| crystal | space group | method | result |
|---|---|---|---|
| Co5Ni | Cmmm | ML-r²SCAN | dielectric loss factor ε″ at 633 nm wavelength 20.7 |
| K3SrHP2O8 | C2/m | ML-r²SCAN + SOC | spin splitting ΔCB 0.0 meV |
| TiCrRu2 | P4/mmm | ML-r²SCAN | elastic constant C12 152 GPa |
| YbZr9Ga4C3 | P4/mbm | ML-r²SCAN | maximum plasma frequency 2.32 eV |
| Ba2ZnGe2O7(100) surface | P-421m | ML-r²SCAN | occupied surface-state energy relative to the VBM 0.56 eV |
| C11H11BrV2O2 | P-1 | ML-r²SCAN+rVV10 shifted to the HSE06 gap | direct absorption edge (α = 1 μm⁻¹) 3.33 eV |
| ErBiTe3 | P21/m | ML-r²SCAN+rVV10 and r²SCAN | hole effective mass including the polaron correction 0.74 m_e |
| fcc Al (110)/rhombohedral BaGeF6 (01-12) | - | ML-r²SCAN+rVV10 | closest atomic contact across the interface 1.94 Å |
| PdHf8Ge3AsTe8 | R-3m | ML-r²SCAN | θ_Debye 216 K |
| La4SrCa4 | I4/mmm | ML-r²SCAN | net spin moment 0.001 μB per atom |
| cubic TiRu (110)/tetragonal Zr3Ge (100) | - | ML-r²SCAN+rVV10 | Φ(film) − Φ(substrate) 1.03 eV |
| cubic SrMg (110)/cubic LuMg (100) | - | ML-r²SCAN+rVV10 | Φ(film) − Φ(substrate) -0.41 eV |